Approximate values: calculated results with some random noise added.

Based on approximate r2SCAN+rVV10 with HSE06 band edges, the Schottky barrier height for electrons for Cu (111) on a ThO₂ (110) substrate is estimated at 2.8 eV.
The approximate r2SCAN+rVV10 with HSE06 band edges number for the barrier height for holes going from GaSe to InSe of a vertical InSe/GaSe heterostructure of monolayers (remark: this method failed a lab check: barrier for holes) is -0.16 eV.
With the approximate DFT-r2SCAN functional, the upper bound to the energy barrier for migration in three dimensions for Gaᵢ migration in hexagonal SiC (No. 186, 4H, singly positive) works out to 2.53 eV.
System: Hg₀.₃₁₂₅Cd₀.₃₁₂₅Mg₀.₃₇₅Se/GaSb, strained to GaSb (110); functional: approximate HSE06 with spin–orbit coupling; barrier height for holes going from Hg₀.₃₁₂₅Cd₀.₃₁₂₅Mg₀.₃₇₅Se to GaSb: about -1.17 eV.
What does approximate r2SCAN (Ansatz, unrelaxed, k points: 4) give for the energy of segregation from the bulk of Ga_Ge on the film side of the a-Ti₀.₃₃(Si,Ge)0.67/Si₀.₅Ge₀.₅ contact (sample 3, site 6, neighbors: 3 Ti + 1 Ge + 2 Si)? about -0.7 eV.
Density functional theory with approximate DFT-HSE06 puts the association energy (neutral defects, energy cost of separating the pair) for a defect pair of F at the O position and F at the O position (F_O–F_O) in rutile GeO₂ (No. 136) at -0.73 eV.
